Machine-learning estimates, not calculations

[ML-estimated r2SCAN+rVV10] Pm-3m ScPt₃(100) deposited on P6₃/mmc NiSb(10-10): work of separation = 2.43 J/m²
[ML-estimated r2SCAN+rVV10] I41/amd Mo2N(001) on Cmcm NbB(001): work of separation = 4.2 J/m²
[ML-estimated r2SCAN+rVV10] I4/mcm Mo₅Si₃(110) deposited on F-43m CuI(110) (remark: this method failed a lab check: work of separation): work of separation = 1.54 J/m²
[ML-estimated r2SCAN+rVV10] Pnma Pt₂Ge₃(100) deposited on I4₁md NbP(101): work of separation = 3.49 J/m²
[ML-estimated r2SCAN+rVV10] P6₃/mmc Hf(10-11) deposited on Pnma LaFeO₃(110) (remark: this method failed a lab check: work of separation): work of separation = 3.37 J/m²
[ML-estimated r2SCAN+rVV10] Pm-3m YbHg(100) deposited on P4/nmm SmSF(001) (remark: this method failed a lab check: work of separation): work of separation = 1.8 J/m²
[ML-estimated r2SCAN+rVV10] Fm-3m CaO(100) deposited on I4/mmm Pr₂O₂Te(101): work of separation = 0.7 J/m²
[ML-estimated r2SCAN+rVV10] Fm-3m ThP(100) deposited on Pca2₁ PtGeSe(010) (remark: this method failed a lab check: work of separation): work of separation = 1.41 J/m²
[ML-estimated r2SCAN+rVV10] R-3m SrSn₂As₂(0001) deposited on R-3m KNdS₂(0001) (remark: this method failed a lab check: work of separation): work of separation = 0.33 J/m²
[ML-estimated r2SCAN+rVV10] P6/mmm TaB₂(0001) deposited on R-3c LaAlO₃(0001) (remark: this method failed a lab check: work of separation): work of separation = 1.25 J/m²
[ML-estimated r2SCAN+rVV10] I4/mmm In(110) deposited on P2₁2₁2₁ KAs(001) (remark: this method failed a lab check: work of separation): work of separation = 0.47 J/m²
[ML-estimated r2SCAN+rVV10] P6₃/mmc Tl(10-11) deposited on Fm-3m ThGe(100): work of separation = 1.13 J/m²
[ML-estimated r2SCAN+rVV10] I4₁md TaAs(001) deposited on P6₃/mcm Y₅Ge₃(10-10): work of separation = 3.29 J/m²
[ML-estimated r2SCAN+rVV10] P6₃/mmc Mg(10-10) deposited on P4₂/mnm MgF₂(101) (remark: this method failed a lab check: work of separation): work of separation = 0.55 J/m²
[ML-estimated r2SCAN+rVV10] R-3m KDyS₂(0001) deposited on I4/mmm Ba₂SnO₄(001): work of separation = 0.42 J/m²
[ML-estimated r2SCAN+rVV10] P-3m1 HfTe₂(0001) deposited on P6₃mc CdS(0001)A (remark: this method failed a lab check: work of separation): work of separation = 0.31 J/m²
[ML-estimated r2SCAN+rVV10] P6₃/mmc Cr₂AlC(10-10) deposited on R-3 CaSnO₃(01-12) (remark: this method failed a lab check: work of separation): work of separation = 1.33 J/m²
[ML-estimated r2SCAN+rVV10] I4/mmm TiGa₃(112) deposited on P4/mmm CoPt(101): work of separation = 3.88 J/m²
[ML-estimated r2SCAN+rVV10] R-3m PdCoO₂(01-15) deposited on C2/m SrBi₂O₄(100) (remark: this method failed a lab check: work of separation): work of separation = 0.84 J/m²
[ML-estimated r2SCAN+rVV10] Re(0001) deposited on rutile-structured SiO₂(100) (remark: this method failed a lab check: a work of adhesion's change between two substrates): work of separation = 0.48 J/m²
[ML-estimated r2SCAN+rVV10] I4/mcm Mo₂B(001) deposited on Fm-3m NiSi₂(110): work of separation = 4.26 J/m²
[ML-estimated r2SCAN+rVV10] P4/mmm MnAl(001) deposited on Pnma BaH₂(001) (remark: this method failed a lab check: work of separation): work of separation = 1.33 J/m²
[ML-estimated r2SCAN+rVV10] CuPd(110) deposited on Mo₂C(101) (remark: this method has passed no lab check, and failed one on pairs that react): work of separation = 3.54 J/m²
[ML-estimated r2SCAN+rVV10] Cmcm Zr3AlN(001) on Pm-3m NdB6(111): work of separation = 2.49 J/m²
[ML-estimated r2SCAN+rVV10] Pnma TiB(101) deposited on Pm-3m LaMg(110): work of separation = 2.84 J/m²
[ML-estimated r2SCAN+rVV10] Cmcm SrSn(010) deposited on P-31m Ta₂N(0001): work of separation = 1.86 J/m²
[ML-estimated r2SCAN+rVV10] R-3 ZnPtF₆(01-12) deposited on C2/c SnNb₂O₆(100): work of separation = 0.36 J/m²
[ML-estimated r2SCAN+rVV10] Pnma TaVO5(100) on P42/mnm MgF2(101): work of separation = 0.31 J/m²
[ML-estimated r2SCAN+rVV10] I4₁md NbAs(001) deposited on P6₃/mmc Cr₂AlC(0001): work of separation = 5.06 J/m²
[ML-estimated r2SCAN+rVV10] Pm-3m ScAl₃(110) deposited on F-43m CdTe(110) (remark: this method failed a lab check: work of separation): work of separation = 1.11 J/m²
[ML-estimated r2SCAN+rVV10] Pnma TiB(001) on Pna21 ZnCl2(010) (remark: this method failed a lab check: work of separation): work of separation = 2.13 J/m²
[ML-estimated r2SCAN+rVV10] C2/m NbAs2(20-1) on P42/ncm AuBr(001) (remark: this method failed a lab check: work of separation): work of separation = 0.3 J/m²